Q: What does ML-r²SCAN with HSE06's shift give for amorphous Ni73Ca27 oxynitride with 95% N (remark: a learned potential made the glass; this method failed a lab check)?
A: The predicted Tauc gap is 2.62 eV.

Task: estimate the ML-r²SCAN with HSE06's shift result for non-crystalline aluminum calcium silicon oxynitride (Ca/(Al+Ca+Si) = 0.2, Si/(Al+Ca+Si) = 0.14, N/(N+O) = 0.07) (remark: a learned potential made the glass; this method failed a lab check).
Answer: predicted Tauc gap 5.46 eV